# Values estimated by a neural network for possibly hypothetical materials

crystal; symmetry; system; method; vacuum work function [eV]
trigonal Ra2P; No. 164; (01-13) surface plane; ML-r2SCAN+rVV10; 2.2
cubic Sc6InO8; No. 225; (111) surface plane; ML-DFT (r2SCAN); 3.5